The tabulated ML-estimated bulk modulus of B0.8C0.2N0.67 is 321 GPa.
material=Ho6V6H4C6O23, property=ML-estimated volume modulus, value=90 GPa
For C2MgO6Rb2: ML-estimated incompressibility ≈ 54 GPa
So the ML-estimated modulus of compression of Ba2Ti is 15 GPa.
HfO5Y2 is characterized by an ML-estimated bulk modulus of 130 GPa.
BeNbF7 has an ML-estimated bulk modulus K of 14 GPa.
Ti0.41Zr0.59 is described by an ML-estimated bulk modulus of 96 GPa.
Using C2NaO6? Its ML-estimated bulk modulus K is 24.6 GPa.
So the ML-estimated modulus of compression of tetragonal Ba2CaCu2La2O8 (No. 139) is 102 gigapascals.
The tabulated ML-estimated modulus of compression of Si0.15Ge0.85 is 76 gigapascals.
Lab notebook, p. 12: MgPt5, ML-estimated polycrystalline bulk modulus = 169 gigapascals